Machine-learning estimates, not calculations

Calculations on a complex of a Be atom occupying a Hf lattice site and a native O interstitial (Be_{Hf}–O_{i}) in o-HfO2 in #29 with estimated DFT-HSE06 yield a pair binding energy (isolated defects minus complex) for Be_{Hf}^-2 + O_{i}^-2 -> (Be_{Hf}-O_{i})^-4 of 0.05 eV.